Surrogate-model predictions

1. HZO in Pc, monoclinic, O_i–Ga_Zr, ordered alloy: estimated HSE06 binding energy (positive if they attract) (Fermi level at the conduction band's bottom) 0.01 eV